Output of a DFT surrogate (not calculations):

Li₇O₂ (Pmmm), (1 0 3) surface plane by ML-DFT (r2SCAN) -> surface energy 0.48 J/m²